Sb2 Si1 Te4 in No. 14 / ML-r2SCAN+rVV10 / electron effective mass m*: 0.31 m0
NaBiTi2O6 in I4mm / ML-r2SCAN+U / electron effective mass m*: 1.15 m0
Li2UF6 in Immm / ML-r2SCAN+U / electron effective mass m*: 22.4 m0
C5H4MnN3O in No. 62 / ML-r2SCAN+rVV10 / electron effective mass m*: 6.4 m0
C10H10MnNO3 in No. 4 / ML-r2SCAN+rVV10 / electron effective mass m*: 8.8 m0
Br6 Cs2 In1 Tl1 in No. 225 / ML-r2SCAN+rVV10 / electron effective mass m*: 0.33 m0
double perovskite Ca2CoWO6 / ML-r2SCAN+U / electron effective mass m*: 3.5 m0
SrH10C4Br8O6 in No. 14 / ML-r2SCAN+rVV10 / electron effective mass m*: 4.7 m0
Fe2 O9 Ti1 V2 in No. 140 / ML-r2SCAN+U / electron effective mass m*: 4.8 m0
Bi5 Nb3 O22 Rb3 Sc3 in No. 3 / ML-r²SCAN / electron effective mass m*: 1.54 m0
Co1 O4 V1 in No. 26 / ML-r2SCAN+U+rVV10 / electron effective mass m*: 2.37 m0
YHAsO4·H2O in No. 60 / ML-r2SCAN+rVV10 / electron effective mass m*: 0.88 m0
Br5 Cs3 Te1 Zr1 in No. 65 / ML-r2SCAN+rVV10 / electron effective mass m*: 2.25 m0
AgBiTe2 (silver bismuth telluride) in No. 166 / ML-HSE06 + SOC / electron effective mass m*: 0.159 m0
ZrPdCO6 in P1 / ML-r2SCAN+rVV10 / electron effective mass m*: 1.64 m0
Cl4 Pu1 Rb1 in No. 123 / ML-r2SCAN+rVV10 / electron effective mass m*: 12.7 m0
O1 Te2 Y2 in No. 12 / ML-r2SCAN+rVV10 / electron effective mass m*: 0.59 m0
Cl12 Se2 Zr1 in No. 43 / ML-r2SCAN+rVV10 / electron effective mass m*: 5.5 m0
Ag7 Ga8 Na1 O16 in No. 12 / ML-r²SCAN / electron effective mass m*: 0.39 m0
Br2 F4 Rb2 Si1 in No. 139 / ML-r2SCAN+rVV10 / electron effective mass m*: 0.48 m0
Cl1 H2 I2 S3 in No. 156 / ML-r2SCAN+rVV10 / electron effective mass m*: 0.84 m0
Sr2CrInO6 in P21/c / ML-r²SCAN / electron effective mass m*: 3.0 m0
As2 Ba2 Sn1 in No. 14 / ML-r2SCAN+rVV10 / electron effective mass m*: 0.64 m0
Ba1 H3 Na1 V1 in No. 194 / ML-r²SCAN / electron effective mass m*: 1.22 m0